Neural-network predictions for possibly hypothetical materials:

Calculations on In0.375Ga0.625Sb/Al0.8125Ga0.1875Sb on InAs(001) with ML-HSE06+SOC (remark: this method failed a lab check) yield an electron barrier from the first layer into the second of 0.52 eV. Calculations on the Si0.125Ge0.875/Ge interface on Sn(110) with ML-HSE06+SOC (remark: this method failed a lab check) yield an electron barrier from the first layer into the second of -0.02 eV. With ML-HSE06+SOC, we obtain for the In0.1875Al0.0625Ga0.75As/In0.3125Al0.0625Ga0.625As0.75P0.25 interface on In0.125Ga0.875As(001) (remark: this method failed a lab check) an electron barrier from the first layer into the second of 0.06 eV. With ML-HSE06+SOC, we obtain for the Zn0.25Cd0.75Se/Zn0.1875Cd0.5Mg0.3125S0.4375Se0.5625 interface on Al0.1875Ga0.8125Sb(110) (remark: this method failed a lab check) an electron barrier from the first layer into the second of 0.25 eV. With ML-HSE06+SOC, we obtain for the AlAs0.25Sb0.75/Al0.5625Ga0.4375As0.125Sb0.875 interface on ZnTe(001) (remark: this method failed a lab check) an electron barrier from the first layer into the second of 0.11 eV. Calculations on the AlAs0.5625P0.4375/AlP interface on InP(110) with ML-HSE06+SOC (remark: this method failed a lab check) yield an electron barrier from the first layer into the second of -0.16 eV. With ML-HSE06+SOC, we obtain for In0.0625Ga0.9375As0.25Sb0.75/InAs0.5625P0.4375 on In0.75Ga0.25P(110) (remark: this method failed a lab check) an electron barrier from the first layer into the second of -0.40 eV. With ML-HSE06+SOC, we obtain for the AlAs0.9375P0.0625/Si0.4375Ge0.5625 interface on GaAs(110) (remark: this method failed a lab check) an electron barrier from the first layer into the second of -0.09 eV. With ML-HSE06+SOC, we obtain for the In0.8125Ga0.1875As/In0.5Al0.5As0.75Sb0.25 interface on In0.0625Ga0.9375Sb(001) (remark: this method failed a lab check) an electron barrier from the first layer into the second of 0.67 eV. Calculations on the In0.3125Al0.6875As/Al0.375Ga0.625As0.375Sb0.625 interface on GaSb(001) with ML-HSE06+SOC (remark: this method failed a lab check) yield an electron barrier from the first layer into the second of 0.08 eV. With ML-HSE06+SOC, we obtain for the AlAs0.75P0.25/In0.25Al0.125Ga0.625P interface on GaAs0.5P0.5(001) (remark: this method failed a lab check) an electron barrier from the first layer into the second of 0.37 eV. With ML-HSE06+SOC, we obtain for the Zn0.1875Cd0.8125Se/In0.8125Ga0.1875P interface on GaAs(001) (remark: this method failed a lab check) an electron barrier from the first layer into the second of 0.41 eV. With ML-HSE06+SOC, we obtain for In0.0625Al0.8125Ga0.125P/Al0.875Ga0.125P on Al0.1875Ga0.8125P(001) (remark: this method failed a lab check) an electron barrier from the first layer into the second of -0.02 eV. With ML-HSE06+SOC, we obtain for the InAs0.9375Sb0.0625/In0.4375Al0.5625As interface on InP(001) (remark: this method failed a lab check) an electron barrier from the first layer into the second of 0.78 eV. Calculations on the MgS0.9375Se0.0625/GaAs0.8125P0.1875 interface on GaAs(001) with ML-HSE06+SOC (remark: this method failed a lab check) yield an electron barrier from the first layer into the second of -0.42 eV. Calculations on Si0.5625Ge0.40625Sn0.03125/Ge on Ge0.90625Sn0.09375(001) with ML-HSE06+SOC (remark: this method failed a lab check) yield an electron barrier from the first layer into the second of 0.32 eV.